{"formula": "Cs3Y3HfS8", "sg": "R-3m", "xc": "ML-HSE06", "estimated least direct gap with spin-orbit coupling [eV]": 2.76}
{"formula": "Ag2TeS2", "sg": "R3m", "xc": "ML-r²SCAN+rVV10", "estimated least direct gap with spin-orbit coupling [eV]": 0.83}
{"formula": "Be3ZnSi2Te5S3", "sg": "P1", "xc": "ML-r²SCAN+rVV10", "estimated least direct gap with spin-orbit coupling [eV]": 1.76}
{"formula": "Sr3HfGe2O9", "sg": "P-3m1", "xc": "ML-r²SCAN", "estimated least direct gap with spin-orbit coupling [eV]": 3.33}
{"formula": "Zn2Sb2O7", "sg": "Fd-3m", "xc": "ML-HSE06", "estimated least direct gap with spin-orbit coupling [eV]": 2.63}
{"formula": "Tl2HfTe4", "sg": "Pbca", "xc": "ML-r²SCAN+rVV10", "estimated least direct gap with spin-orbit coupling [eV]": 0.54}
{"formula": "PdF4", "sg": "Cmce", "xc": "ML-HSE06", "estimated least direct gap with spin-orbit coupling [eV]": 2.52}
{"formula": "UHfO5", "sg": "C2/c", "xc": "ML-HSE06", "estimated least direct gap with spin-orbit coupling [eV]": 3.40}
{"formula": "Cs3K10Rb2Li5Br20", "sg": "Cmcm", "xc": "ML-r²SCAN+rVV10", "estimated least direct gap with spin-orbit coupling [eV]": 4.74}
{"formula": "AlGaSn2S5", "sg": "Cmc21", "xc": "ML-r²SCAN+rVV10", "estimated least direct gap with spin-orbit coupling [eV]": 1.54}
{"formula": "Gd6MoO12", "sg": "R-3", "xc": "ML-GW (G₀W₀@r²SCAN)", "estimated least direct gap with spin-orbit coupling [eV]": 3.82}
{"formula": "LaSF", "sg": "Pnma", "xc": "ML-GW (G₀W₀@r²SCAN)", "estimated least direct gap with spin-orbit coupling [eV]": 4.16}
{"formula": "Hf2(PO4)2(SeO4)", "sg": "Cc", "xc": "ML-HSE06", "estimated least direct gap with spin-orbit coupling [eV]": 5.62}
{"formula": "BaYAuTe3", "sg": "Cmcm", "xc": "ML-GW (G₀W₀@r²SCAN)", "estimated least direct gap with spin-orbit coupling [eV]": 1.58}
{"formula": "K2HgSe2", "sg": "I4/mmm", "xc": "ML-r²SCAN+rVV10", "estimated least direct gap with spin-orbit coupling [eV]": 2.09}
{"formula": "Cd2AcPO6", "sg": "Pmc21", "xc": "ML-r²SCAN", "estimated least direct gap with spin-orbit coupling [eV]": 2.65}
{"formula": "BaCeAg2BSe5", "sg": "I41/a", "xc": "ML-r²SCAN", "estimated least direct gap with spin-orbit coupling [eV]": 0.76}
{"formula": "BaSrSnTe3", "sg": "P21/m", "xc": "ML-HSE06", "estimated least direct gap with spin-orbit coupling [eV]": 1.53}
{"formula": "CaSnTe2", "sg": "P4/nmm", "xc": "ML-r²SCAN+rVV10", "estimated least direct gap with spin-orbit coupling [eV]": 0.49}
{"formula": "NaSrYBr6", "sg": "P-31c", "xc": "ML-HSE06", "estimated least direct gap with spin-orbit coupling [eV]": 5.43}
{"formula": "Ba3Ag2WAuO7", "sg": "P-1", "xc": "ML-r²SCAN+rVV10", "estimated least direct gap with spin-orbit coupling [eV]": 0.93}
{"formula": "Cs3Ac(ScO3)2", "sg": "P-3m1", "xc": "ML-r²SCAN", "estimated least direct gap with spin-orbit coupling [eV]": 3.02}
{"formula": "Cs4GeOs2Cl9F5", "sg": "Pm", "xc": "ML-HSE06", "estimated least direct gap with spin-orbit coupling [eV]": 2.01}
{"formula": "Ra2UO2(VO4)2", "sg": "C2/m", "xc": "ML-r²SCAN", "estimated least direct gap with spin-orbit coupling [eV]": 2.46}
{"formula": "CdGaSbSe", "sg": "R3m", "xc": "ML-HSE06", "estimated least direct gap with spin-orbit coupling [eV]": 0.72}
{"formula": "Mg2HgCdTe4", "sg": "I-42m", "xc": "ML-r²SCAN+rVV10", "estimated least direct gap with spin-orbit coupling [eV]": 1.24}
{"formula": "CsK2Mg3H9", "sg": "R-3m", "xc": "ML-HSE06", "estimated least direct gap with spin-orbit coupling [eV]": 4.22}
{"formula": "C6H6Cl2N2O", "sg": "P-1", "xc": "ML-HSE06", "estimated least direct gap with spin-orbit coupling [eV]": 4.20}
{"formula": "Ag3BiBr6", "sg": "P21/c", "xc": "ML-r²SCAN+rVV10", "estimated least direct gap with spin-orbit coupling [eV]": 1.78}
{"formula": "Pb4O2(SeO4)(OH)2", "sg": "P-1", "xc": "ML-r²SCAN+rVV10", "estimated least direct gap with spin-orbit coupling [eV]": 3.16}
{"formula": "Bi12RuS20", "sg": "I23", "xc": "ML-HSE06", "estimated least direct gap with spin-orbit coupling [eV]": 0.98}
{"formula": "Sr7Cu14Mo9O40", "sg": "P1", "xc": "ML-r²SCAN", "estimated least direct gap with spin-orbit coupling [eV]": 0.98}